These notes report only estimates from a machine-learned model of what the named methods would give, not calculations or measurements. Some random noise has been added.

The value we adopt for the ML-HSE06 sequential binding energy (energy with which the preformed neutral cluster holds one further neutral interstitial) of the Cl interstitial trapped by the vacancy-centred Al4V cluster in diamond-cubic germanium is 4.7 eV.
With exchange and correlation described by ML-r2SCAN, the interface segregation energy for Cu at an interstitial site at the plane of contact between ScPt (relaxed from COD 1523662) and SiGe(001) (remark: an idealized interface) is -1.7 eV.
We consider the Mn-Pd pair (Mn_i–Pd_Ge) in zinc-blende SiGe (ordered alloy structure), for which the ML-HSE06 association energy (neutral defects, positive means attraction) is 2.01 eV.
For reference, the ML-HSE06 binding energy (positive if they attract) (between neutral defects) for interstitial Li paired with a substitutional Sb impurity at the O site (Li_i–Sb_O) in ordered Hf0.5Zr0.5O2 (Pc, ordered alloy phase) is 2.12 eV.
Method: ML-HSE06; property: pair stabilization energy (energy saved by combining two neutral defects into a neutral complex); structure: substitutional Ni on the W site directly beside an adsorbed Cl atom in 1L WSe2; value: 1.5 eV.
For interstitial Cr at the buried interface of NiSi2-covered Si(110) (remark: an idealized interface), ML-r2SCAN gives the segregation energy (energy change on moving the dopant from inside the semiconductor to its most stable interface site) as about -2.20 eV.
As for a zirconium interstitial paired with zinc replacing germanium in rutile germanium oxide (P4₂/mnm), the binding energy Eb (neutral defects, positive = bound) with ML-HSE06 comes out at 7.5 eV.
With the ML-r2SCAN functional, the interfacial segregation energy (energy at the preferred interface site, taking the semiconductor interior as zero) for C on a host lattice site at an interface site in the Ta5Si3/Si(111) stack (remark: an idealized interface) works out to -0.19 eV.
Next is Zn(0001) on B-ended W2B(001) with a sheet density of 6.5e14 N atoms per cm² where the two meet (remark: this method has passed no lab check, and failed one on pairs that react), where ML-r2SCAN+rVV10 puts the film-substrate work of separation (including relaxation, with the impurity remaining on the surface where it is more stable) at 1.05 J m⁻².
The predicted pair binding energy for neutral defects (positive means attraction) for the Ni_i–Y_Ge center in diamond-cubic Ge (Fd-3m), using ML-HSE06, is 2.0 eV.
